Estimates for ideal, clean interfaces

formula	functional	remark	work of separation (WoS) [J m⁻²]
I4/mcm Ta5Ge3(101) on R-3m PdCoO2(0001)	ML-r²SCAN+rVV10	-	5.1
Mo2C(111) deposited on MgPd(110)	ML-r²SCAN+rVV10	-	2.9
ZnAl2Te4(100) deposited on YCuS2(100)	ML-r²SCAN+rVV10	-	0.2
Ni3Sn4(001) deposited on Ar(111)	ML-r²SCAN+rVV10	this method failed a lab check: work of separation	0.2
R3m BaTiO3(11-20) on Cmc21 Sr2Nb2O7(010)	ML-r²SCAN+rVV10	-	1
Pb(111) deposited on SrTiO3(100)	ML-r²SCAN+rVV10	this method failed a lab check: work of separation	0.6
Ti2AlC(0001) deposited on OsSb2(110)	ML-r²SCAN+rVV10	this method failed a lab check: work of separation	3
P63/mmc Sr(10-11) on R-3m KErS2(10-14)	ML-r²SCAN+rVV10	this method failed a lab check: work of separation	0.9
TiGa3(001) deposited on NbTe2(20-1)	ML-r²SCAN+rVV10	-	1.3
P63/mmc AuSn(0001) on P63/mmc ZrNi3(10-10)	ML-r²SCAN+rVV10	-	2.9
WSi2(001) deposited on TaN(10-10) (P-6m2)	ML-r²SCAN+rVV10	-	2.1
Fe2B(101) deposited on Mo3Ge(100)	ML-r²SCAN+rVV10	-	3.9